{"formula": "rhombohedral BaAl2O(SrO3)2", "sg": "R32", "xc": "ML-r²SCAN", "r2SCAN gap without SOC [eV]": 3.60}
{"formula": "triclinic C9F10O4", "sg": "P1", "xc": "ML-r²SCAN", "r2SCAN gap without SOC [eV]": 3.86}
{"formula": "triclinic Ta6H13N6Cl3O", "sg": "P-1", "xc": "ML-r²SCAN", "r2SCAN gap without SOC [eV]": 1.10}
{"formula": "rhombohedral NaSmSe2", "sg": "R-3m", "xc": "ML-r²SCAN", "remark": "4f levels left out", "r2SCAN gap without SOC [eV]": 2.16}